Surrogate-model predictions

Interstitial C next to interstitial O in β-Ga2O3 was studied in ML-estimated HSE06 (remark: shallow levels aren't counted), where its transition level for 0/-1 relative to the VBM equals 3.88 eV.